Predictions of a model fitted to DFT for real and hypothetical materials.

crystal & symmetry & functional & effective hole mass [m₀] \\
\hline
C$_8$H$_5$NO$_5$ & P2$_1$/c, no. 14 & ML-r2SCAN+rVV10 & 9.4 \\
Ti5Be5Al3In2Ga5O30 & C2/c & ML-r2SCAN & 4.7 \\